Machine-learning estimates, not calculations

crystal; method; ideal work of separation (W_sep) [J/m^2]
Fm3̄m HgF₂(100)/Fd3̄m Ge(110); ML-r2SCAN+rVV10; 2.39